Q: What does ML-r²SCAN+rVV10 on a learned potential's paths give for Ag(i) diffusion in AgBSe2 (space group I-42d) (ion charge: 1, path: the easiest)?
A: The migration barrier is 0.0 eV.

Q: What does ML-r²SCAN on a learned potential's paths give for Si diffusion via vacancies in Sc5SiSb4 (space group Cmcm) (path: the easiest)?
A: The migration barrier is 1.8 eV.

Q: What does ML-r²SCAN+U on a learned potential's paths give for O diffusion via vacancies in BaGa2O4 (space group Imma) (ion charge: -2, path: the easiest)?
A: The migration barrier is 0.5 eV.

Q: What does ML-r²SCAN on a learned potential's paths give for Co(i) diffusion in Mn12Fe2Co3Pd (space group P4/mbm) (path: the easiest)?
A: The migration barrier is 0.6 eV.